Q: What does ML-r²SCAN give for RbBaLaSi3S9 [P-1]?
A: The static k value is 9.8.

Q: What does ML-r²SCAN give for ordered Cs0.75Li0.25Sn [#63]?
A: The static k value is 12.4.